# Estimates from a network trained on simulations for known or invented materials

BiMoO2 (space group F-43m, no. 216) | ML-r²SCAN+rVV10 | estimated band-gap energy 0.00 eV
GeSiTe3 (space group P21/c, no. 14) | ML-optB86b-vdW | estimated band-gap energy 0.75 eV